{"formula": "NbRu3RhGa3", "sg": "R-3m", "case": "(0001) surface", "xc": "ML-r2SCAN", "work function Φ [eV]": 4.7}
{"formula": "C₆H₉ClN₂O₆Te", "sg": "P2₁, no. 4", "xc": "ML-r2SCAN+rVV10", "me* [mₑ]": 5}
{"formula": "Nb2PdAl", "sg": "P4/mmm", "xc": "ML-r2SCAN", "bulk modulus B [GPa]": 175}
{"formula": "TeO₃(0001) (R3̄c)/Ba₂ZnAs₂(010) (Ibam) junction", "xc": "ML-r2SCAN+rVV10", "remark": "this method failed a lab check", "work of separation W_sep [J/m²]": 2.8}
{"formula": "a-Nb₀.₆₆Al₀.₃₄O₂.₁₆", "xc": "ML-r2SCAN+rVV10", "remark": "a learned potential made the glass", "E_form [eV/atom]": -2.9}
{"formula": "VMnNi₂Sb₂", "sg": "F4̄3m, no. 216", "case": "(110) face", "xc": "an ML model of the study of adsorption in HSE06 (starting from r2SCAN's structures)", "HSE06-calculated sulfur adsorption energy ΔE_S [eV]": -2.2}
{"formula": "Hf", "sg": "P6/mmm", "case": "dilute Ti solute", "xc": "ML-r2SCAN", "solution energy relative to the elemental solute [eV]": 0.2}
{"formula": "LaBi(100) (Fm3̄m) on an AlInP₂(100) (P4̄m2) [zincblende (110)] substrate", "xc": "ML-r2SCAN+rVV10 with HSE06 band edges", "remark": "this method failed a lab check", "n-type SBH [eV]": 1.0}